Estimates for ideal, clean interfaces

When a body-centered tetragonal In(101)/hexagonal CuS(0001) stack is calculated with surrogate r²SCAN+rVV10, the work of separation per unit area is 1.12 J/m². When a hexagonal LiPd(0001)/orthorhombic SrCaSi(001) stack is calculated with surrogate r²SCAN+rVV10 (remark: this method failed a lab check: work of separation), the work of separation per unit area is 2.21 J/m². We ran surrogate r²SCAN+rVV10 on a monoclinic Nb2O5(100)/tetragonal BaCu2O2(100) stack and found that its work of separation per unit area is 1.58 J/m². We ran surrogate r²SCAN+rVV10 on P-3m1 HfSe2(0001) on R-3m Ca2Pt3O8(0001) and found that its work of separation per unit area is 0.55 J/m². When a cubic VH2(110)/cubic InAs(110) stack is calculated with surrogate r²SCAN+rVV10 (remark: this method failed a lab check: work of separation), the work of separation per unit area is 1.27 J/m². We ran surrogate r²SCAN+rVV10 on P63/mmc Re(0001) on Pmmn Cu3Sn(100) and found that its work of separation per unit area is 3.99 J/m². When the interface between Rh(111) and molybdenum disilicide-type WSi2(110) is calculated with surrogate r²SCAN+rVV10 (remark: this method has passed no lab check, and failed one on pairs that react), the interface separation energy is 4.92 J/m². When a bcc Na(111)/monoclinic SrGa4O7(110) stack is calculated with surrogate r²SCAN+rVV10 (remark: this method failed a lab check: work of separation), the work of separation per unit area is 1.47 J/m².